Calculated results with some random noise added

crystal	space group	case	functional	remark	result
wurtzite AlN	-	mobile interstitial Ar in charge state 0	approximate HSE06	r2SCAN's barrier changed by +0.46 eV from the smaller supercell to the larger, so it may not be converged in the cell's size	hopping barrier for long-range diffusion (within the (0 0 1) plane) 0.84 eV
monoclinic HfO2	P21/c	extra, interstitial N atom beside Sn at a Hf site	approximate HSE06	N_i can rearrange into a lower defect	energy lowering upon pairing, Sn_Hf(0) + N_i(0) → Sn_Hf–N_i(0) 0.14 eV